Crystal	Space group	Functional	Energy at which direct absorption first reaches 10 per micrometre [eV]
Rb3AgSi4	Pmmn	ML-r2SCAN shifted to the HSE06 gap	2.00